Estimates, from a fitted model

# ML-estimated atomic volume Ω [Å³ per atom]; ML-estimated formation enthalpy [eV/atom]; ML-estimated Young's modulus [gigapascals]
CdSbClSe2: 25.8 -0.63 38
Na2Si4H6S2O7F6: 13.10 -2.2 31
FeVSe2O8: 13.05 -1.5 80
NaH9Sc2C5O12: 10.53 -1.5 40
NbNaAs2O8: 13.99 -1.9 71
As2Se1.64S1.36: 24.8 -0.17 31
Eu8P2Pd13: 19.82 -0.9 90
FeHCl4: 22.3 -0.9 20
CuBrF10: 14.39 -1.2 19
CuH6Sb6C4S2: 18.19 0.15 30
TmSiPd3: 16.15 -0.9 150
Mn2YbSrO5: 12.19 -2.8 170
Li2NiCuC6N6: 15.96 0.03 30
Rh3Ba4KO12: 15.19 -1.9 90
Zn5K9H19: 16.47 -0.29 29
MoYN2: 11.89 -1.2 340